Compound, Space group, System, Theory, Result
Mg4Sc2Cd3Co9, P63/mmc, -, ML-DFT-r2SCAN, spin polarization of the current 58 %
YSi2, Cmcm, -, ML-DFT-r2SCAN, "minimum principal-axis bare plasma energy ħω_p,min 3.4 eV"
Pu4SnBr2Cl2O6, P-1, -, ML-r2SCAN+rVV10 shifted to the HSE06 gap, estimated optical absorption onset relative to E_g 0.04 eV
Ba3Na3P3O5, C2/m, absolute temperature 300 K, ML-DFT-r2SCAN, thermal-conductivity-weighted median phonon lifetime 5 ps
Ti3Al2Si10, Pmma, -, ML-DFT-r2SCAN, interband imaginary permittivity ε″ at 5 eV 16
RhCo7, Im-3m, -, ML-DFT-r2SCAN, T_Debye 477 K
GePb2O4, P-1, -, ML-DFT-r2SCAN, magnetization M 0.00 μB/atom
Ca2Si3O8, P63mc, -, ML-DFT-r2SCAN, theoretical density 3.2 g/cm^3